ML-HSE06 + spin-orbit coupling gives the AlGaP (50% Al)/AlAsP (18.75% P) heterojunction on a (001) AlP substrate (remark: this method failed a lab check) a valence-band offset (Al₀.₅Ga₀.₅P minus AlAs₀.₈₁₂₅P₀.₁₈₇₅) of -0.29 eV. ML-HSE06 + spin-orbit coupling gives the GaAsP (56.25% P)/In₀.₁₂₅Al₀.₈₇₅As₀.₈₁₂₅P₀.₁₈₇₅ heterojunction on a (110) InP substrate (remark: this method failed a lab check) a valence-band offset (GaAs₀.₄₃₇₅P₀.₅₆₂₅ minus In₀.₁₂₅Al₀.₈₇₅As₀.₈₁₂₅P₀.₁₈₇₅) of 0.40 eV. ML-HSE06 + spin-orbit coupling predicts that the InAsP (87.5% P)/InSb heterojunction on a (001) InP substrate (remark: this method failed a lab check) has a valence-band offset (InAs₀.₁₂₅P₀.₈₇₅ minus InSb) of -1.48 eV. ML-HSE06 + spin-orbit coupling gives Al0.875Ga0.125As0.9375Sb0.0625/Al0.3125Ga0.6875As0.625Sb0.375 on GaAs(001) (remark: this method failed a lab check) a valence-band offset (Al₀.₈₇₅Ga₀.₁₂₅As₀.₉₃₇₅Sb₀.₀₆₂₅ minus Al₀.₃₁₂₅Ga₀.₆₈₇₅As₀.₆₂₅Sb₀.₃₇₅) of -0.77 eV. ML-HSE06 + spin-orbit coupling predicts that the MgSSe (50% Se)/HgMgSe (12.5% Hg) heterojunction on a (001) Al₀.₈₁₂₅Ga₀.₁₈₇₅P substrate (remark: this method failed a lab check) has a valence-band offset (MgS₀.₅Se₀.₅ minus Hg₀.₁₂₅Mg₀.₈₇₅Se) of -0.59 eV. ML-HSE06 + spin-orbit coupling predicts that the InAsSb (12.5% Sb)/InAs₀.₀₆₂₅P₀.₆₈₇₅Sb₀.₂₅ heterojunction on a (001) InAs substrate (remark: this method failed a lab check) has a valence-band offset (InAs₀.₈₇₅Sb₀.₁₂₅ minus InAs₀.₀₆₂₅P₀.₆₈₇₅Sb₀.₂₅) of 0.10 eV. ML-HSE06 + spin-orbit coupling gives the Ge/AlAsSb (50% Sb) heterojunction on a (001) AlAs₀.₈₇₅Sb₀.₁₂₅ substrate (remark: this method failed a lab check) a valence-band offset (Ge minus AlAs₀.₅Sb₀.₅) of 0.57 eV. ML-HSE06 + spin-orbit coupling predicts that the SiGe (50% Ge)/SiGe (68.75% Ge) heterojunction on a (110) Si substrate (remark: this method failed a lab check) has a valence-band offset (Si₀.₅Ge₀.₅ minus Si₀.₃₁₂₅Ge₀.₆₈₇₅) of -0.21 eV. ML-HSE06 + spin-orbit coupling predicts that the Al₀.₆₂₅Ga₀.₃₇₅As₀.₆₂₅P₀.₃₇₅/AlAs₀.₆₂₅P₀.₁₈₇₅Sb₀.₁₈₇₅ heterojunction on a (001) GaAs substrate (remark: this method failed a lab check) has a valence-band offset (Al₀.₆₂₅Ga₀.₃₇₅As₀.₆₂₅P₀.₃₇₅ minus AlAs₀.₆₂₅P₀.₁₈₇₅Sb₀.₁₈₇₅) of -0.24 eV. ML-HSE06 + spin-orbit coupling predicts that the InGaSb (43.75% In)/In₀.₀₆₂₅Al₀.₉₃₇₅As₀.₅₆₂₅Sb₀.₄₃₇₅ heterojunction on a (001) InP substrate (remark: this method failed a lab check) has a valence-band offset (In₀.₄₃₇₅Ga₀.₅₆₂₅Sb minus In₀.₀₆₂₅Al₀.₉₃₇₅As₀.₅₆₂₅Sb₀.₄₃₇₅) of 1.09 eV. ML-HSE06 + spin-orbit coupling predicts that the InGaAs (75% In)/Hg₀.₄₃₇₅Cd₀.₁₂₅Mg₀.₄₃₇₅Se heterojunction on a (110) InAs₀.₃₁₂₅P₀.₆₈₇₅ substrate (remark: this method failed a lab check) has a valence-band offset (In₀.₇₅Ga₀.₂₅As minus Hg₀.₄₃₇₅Cd₀.₁₂₅Mg₀.₄₃₇₅Se) of 0.78 eV. ML-HSE06 + spin-orbit coupling predicts that the Zn₀.₂₅Cd₀.₇₅S₀.₅Se₀.₅/GaAsSb (62.5% Sb) heterojunction on a (110) GaSb substrate (remark: this method failed a lab check) has a valence-band offset (Zn₀.₂₅Cd₀.₇₅S₀.₅Se₀.₅ minus GaAs₀.₃₇₅Sb₀.₆₂₅) of -1.48 eV. ML-HSE06 + spin-orbit coupling predicts that the Cd₀.₉₃₇₅Mg₀.₀₆₂₅S₀.₁₂₅Te₀.₈₇₅/ZnMgTe (18.75% Zn) heterojunction on a (001) CdTe substrate (remark: this method failed a lab check) has a valence-band offset (Cd₀.₉₃₇₅Mg₀.₀₆₂₅S₀.₁₂₅Te₀.₈₇₅ minus Zn₀.₁₈₇₅Mg₀.₈₁₂₅Te) of 0.41 eV. ML-HSE06 + spin-orbit coupling gives the ZnCdTe (6.25% Zn)/Hg₀.₃₇₅Cd₀.₆₂₅Se₀.₅₆₂₅Te₀.₄₃₇₅ heterojunction on a (110) CdTe substrate (remark: this method failed a lab check) a valence-band offset (Zn₀.₀₆₂₅Cd₀.₉₃₇₅Te minus Hg₀.₃₇₅Cd₀.₆₂₅Se₀.₅₆₂₅Te₀.₄₃₇₅) of 0.00 eV. ML-HSE06 + spin-orbit coupling gives the AlAsSb (93.75% Sb)/InAsP (37.5% P) heterojunction on a (001) InAs substrate (remark: this method failed a lab check) a valence-band offset (AlAs₀.₀₆₂₅Sb₀.₉₃₇₅ minus InAs₀.₆₂₅P₀.₃₇₅) of 0.28 eV. ML-HSE06 + spin-orbit coupling predicts that the GaPSb (68.75% Sb)/InAlAs (87.5% In) heterojunction on a (001) AlAs₀.₂₅Sb₀.₇₅ substrate (remark: this method failed a lab check) has a valence-band offset (GaP₀.₃₁₂₅Sb₀.₆₈₇₅ minus In₀.₈₇₅Al₀.₁₂₅As) of 0.53 eV. ML-HSE06 + spin-orbit coupling gives the In₀.₅Al₀.₃₁₂₅Ga₀.₁₈₇₅As/ZnS heterojunction on a (001) InP substrate (remark: this method failed a lab check) a valence-band offset (In₀.₅Al₀.₃₁₂₅Ga₀.₁₈₇₅As minus ZnS) of 0.89 eV. ML-HSE06 + spin-orbit coupling gives In0.125Ga0.875As0.1875P0.8125/GaAs0.4375P0.5625 on GaP0.875Sb0.125(110) (remark: this method failed a lab check) a valence-band offset (In₀.₁₂₅Ga₀.₈₇₅As₀.₁₈₇₅P₀.₈₁₂₅ minus GaAs₀.₄₃₇₅P₀.₅₆₂₅) of -0.10 eV. ML-HSE06 + spin-orbit coupling predicts that In0.1875Ga0.8125As0.6875Sb0.3125/InAs0.1875P0.8125 on Zn0.5625Cd0.4375Te(110) (remark: this method failed a lab check) has a valence-band offset (In₀.₁₈₇₅Ga₀.₈₁₂₅As₀.₆₈₇₅Sb₀.₃₁₂₅ minus InAs₀.₁₈₇₅P₀.₈₁₂₅) of 0.55 eV. ML-HSE06 + spin-orbit coupling gives the Al₀.₀₆₂₅Ga₀.₉₃₇₅P₀.₃₇₅Sb₀.₆₂₅/In₀.₃₁₂₅Al₀.₆₈₇₅As₀.₇₅Sb₀.₂₅ heterojunction on a (001) GaSb substrate (remark: this method failed a lab check) a valence-band offset (Al₀.₀₆₂₅Ga₀.₉₃₇₅P₀.₃₇₅Sb₀.₆₂₅ minus In₀.₃₁₂₅Al₀.₆₈₇₅As₀.₇₅Sb₀.₂₅) of 0.43 eV. ML-HSE06 + spin-orbit coupling predicts that In0.125Ga0.875As/ZnSe0.75Te0.25 on InP(001) (remark: this method failed a lab check) has a valence-band offset (In₀.₁₂₅Ga₀.₈₇₅As minus ZnSe₀.₇₅Te₀.₂₅) of 0.59 eV. ML-HSE06 + spin-orbit coupling gives GaAs/In0.1875Ga0.8125As on In0.5Al0.5P(001) (remark: this method failed a lab check) a valence-band offset (GaAs minus In₀.₁₈₇₅Ga₀.₈₁₂₅As) of -0.05 eV. ML-HSE06 + spin-orbit coupling predicts that In0.3125Ga0.6875N/Al0.75Ga0.25N on Al0.625Ga0.375N(10−10) (remark: this method failed a lab check) has a valence-band offset (In₀.₃₁₂₅Ga₀.₆₈₇₅N minus Al₀.₇₅Ga₀.₂₅N) of 1.01 eV. ML-HSE06 + spin-orbit coupling predicts that the In₀.₆₈₇₅Al₀.₁₈₇₅Ga₀.₁₂₅As/CdMgS (75% Cd) heterojunction on a (001) CdS₀.₃₇₅Se₀.₆₂₅ substrate (remark: this method failed a lab check) has a valence-band offset (In₀.₆₈₇₅Al₀.₁₈₇₅Ga₀.₁₂₅As minus Cd₀.₇₅Mg₀.₂₅S) of 1.37 eV. ML-HSE06 + spin-orbit coupling predicts that Al0.5Ga0.5As/AlP on GaAs(001) (remark: this method failed a lab check) has a valence-band offset (Al₀.₅Ga₀.₅As minus AlP) of 0.64 eV. ML-HSE06 + spin-orbit coupling gives Al0.0625Ga0.9375As0.5P0.5/AlAs0.125P0.875 on GaP(001) (remark: this method failed a lab check) a valence-band offset (Al₀.₀₆₂₅Ga₀.₉₃₇₅As₀.₅P₀.₅ minus AlAs₀.₁₂₅P₀.₈₇₅) of 0.83 eV. ML-HSE06 + spin-orbit coupling gives the GaAsSb (6.25% Sb)/In₀.₄₃₇₅Al₀.₄₃₇₅Ga₀.₁₂₅As₀.₈₇₅P₀.₁₂₅ heterojunction on a (110) Ge substrate (remark: this method failed a lab check) a valence-band offset (GaAs₀.₉₃₇₅Sb₀.₀₆₂₅ minus In₀.₄₃₇₅Al₀.₄₃₇₅Ga₀.₁₂₅As₀.₈₇₅P₀.₁₂₅) of 0.24 eV. ML-HSE06 + spin-orbit coupling gives In0.4375Al0.4375Ga0.125P/In0.5Al0.1875Ga0.3125P on InP(001) (remark: this method failed a lab check) a valence-band offset (In₀.₄₃₇₅Al₀.₄₃₇₅Ga₀.₁₂₅P minus In₀.₅Al₀.₁₈₇₅Ga₀.₃₁₂₅P) of -0.11 eV. ML-HSE06 + spin-orbit coupling gives the In₀.₆₂₅Ga₀.₃₇₅As₀.₀₆₂₅P₀.₉₃₇₅/AlAsP (37.5% P) heterojunction on a (001) In₀.₀₆₂₅Al₀.₉₃₇₅As substrate (remark: this method failed a lab check) a valence-band offset (In₀.₆₂₅Ga₀.₃₇₅As₀.₀₆₂₅P₀.₉₃₇₅ minus AlAs₀.₆₂₅P₀.₃₇₅) of 0.23 eV. ML-HSE06 + spin-orbit coupling predicts that the Cd₀.₅Mg₀.₅S₀.₆₂₅Te₀.₃₇₅/Zn₀.₃₁₂₅Cd₀.₁₈₇₅Mg₀.₅Se heterojunction on a (001) InP substrate (remark: this method failed a lab check) has a valence-band offset (Cd₀.₅Mg₀.₅S₀.₆₂₅Te₀.₃₇₅ minus Zn₀.₃₁₂₅Cd₀.₁₈₇₅Mg₀.₅Se) of 0.68 eV. ML-HSE06 + spin-orbit coupling gives the In₀.₄₃₇₅Al₀.₁₈₇₅Ga₀.₃₇₅As/InAsP (50% P) heterojunction on a (001) InAs₀.₉₃₇₅Sb₀.₀₆₂₅ substrate (remark: this method failed a lab check) a valence-band offset (In₀.₄₃₇₅Al₀.₁₈₇₅Ga₀.₃₇₅As minus InAs₀.₅P₀.₅) of 0.21 eV. ML-HSE06 + spin-orbit coupling gives ZnS0.625Te0.375/Si0.3125Ge0.6875 on Si0.75Ge0.25(001) (remark: this method failed a lab check) a valence-band offset (ZnS₀.₆₂₅Te₀.₃₇₅ minus Si₀.₃₁₂₅Ge₀.₆₈₇₅) of -0.74 eV.